Surrogate-model predictions for real and hypothetical materials (not calculations).

ML-r2SCAN+rVV10 with HSE06 band edges predicts that graphite/single-layer PbI2 (remark: this method failed a lab check) has an electron barrier of 0.23 eV.
ML-r2SCAN+rVV10 with HSE06 band edges gives Cu(001)/α-cristobalite-structured SiO2(111) an electron barrier of 4.51 eV.
ML-r2SCAN+rVV10 on a learned potential's paths predicts that diffusion of interstitial Te in cubic CdTe (F-43m) (path: the easiest) has a migration barrier of 0.10 eV.
ML-r2SCAN+rVV10 with HSE06 band edges predicts that Sb(0001)/Y2SiO5(001) has an electron barrier of 3.79 eV.
ML-r2SCAN+rVV10 gives amorphous Si61La24Zr15 oxynitride with 39% N (remark: a learned potential made the glass) a Young's modulus of 112 GPa.
ML-r2SCAN+rVV10 predicts that amorphous ZrO2-TiO2-La2O3 (41.4 mol% TiO2 and 14.9 mol% La2O3, balance ZrO2) (remark: a learned potential made the glass) has a Young's modulus of 112 GPa.
ML-r2SCAN meta-GGA gives orthorhombic Zr2RuPt (Amm2) a shear modulus of 50 GPa.
ML-RPBE predicts that the (0001) surface of Ge4Rh2CN (P-3m1) has an adsorption energy of H by RPBE of -0.32 eV.
ML-r2SCAN meta-GGA predicts that Zr2Si on 4H-SiC(000-1) has an interface energy of 1.61 J/m².
ML-r2SCAN meta-GGA gives tetragonal Mg5Ni6Pt (I4122) an energy of formation of -0.20 eV per atom.
ML-r2SCAN+rVV10 gives amorphous Hf78W13Al5Si4 oxide (remark: a learned potential made the glass) a density of 8.29 g/cm³.
ML-r2SCAN meta-GGA predicts that the (100) face of tetragonal Nb2CrSi2 (P4/mbm) has a surface energy of 2.32 J/m².
ML-r2SCAN meta-GGA gives a dilute Mo impurity in hexagonal Hf (P63/mmc) a heat of solution from its element of 1.16 eV.
ML-r2SCAN meta-GGA gives monoclinic Y2Zr3Sb5 (P2/m) a plasma frequency of 3.42 eV.
ML-r2SCAN meta-GGA predicts that hexagonal CaMn5 (P6/mmm) has a bulk modulus of 53 GPa.
an ML model of a dielectric-dependent hybrid + spin-orbit coupling predicts that β-Al0.75Ga1.25O3/β-Al0.5In0.25Ga1.25O3 on β-Al1.25In0.5Ga0.25O3(−201) (remark: this method failed a lab check) has a hole barrier from the first layer into the second of -0.23 eV.
ML-r2SCAN meta-GGA gives Cu2Cr3TaS8 (Pmma) (remark: without LO-TO splitting) a top optical phonon of 403 cm⁻¹.
ML-r2SCAN+rVV10 predicts that the neutral Au vacancy in rhombohedral K3Au3Sb2 (R-3m) (Au-rich regime) has a defect formation energy of 1.09 eV.
ML-DD-RSH-CAM gives C on the O site in tetragonal Sr2TiO3F2 (P4/nmm) (remark: further charges may be stable) a transition level above valence band (0/-1) of 4.15 eV.
ML-HSE06 hybrid DFT predicts that monoclinic Ti3Al (C2/c) has an estimated band gap of 0.00 eV.
ML-r2SCAN meta-GGA gives triclinic Ga6MoO12 (P-1) (temperature: 300) a mean lattice thermal conductivity with one isotope of each element at 300 K by the Boltzmann equation in r2SCAN of 3.23 W/(m K).
ML-r2SCAN+rVV10 with HSE06 band edges predicts that O on S's site in Mg2Cd3TeS4 (I-4m2) (in the growth that favours it most) (remark: further charges may be stable) has a formation energy with Fermi level in mid gap of 1.47 eV.
ML-HSE06 + spin-orbit coupling predicts that a Cd0.625Zn0.375Se/Al0.1875In0.8125As heterostructure grown on InAs(110) (remark: this method failed a lab check) has an electron barrier from the first layer into the second of -0.13 eV.
ML-r2SCAN meta-GGA predicts that monoclinic Be8Si3Sn4GeP16 (C2/c) has a mean lattice thermal conductivity with one isotope of each element at 300 K by the Boltzmann equation in r2SCAN of 29.3 W/(m K).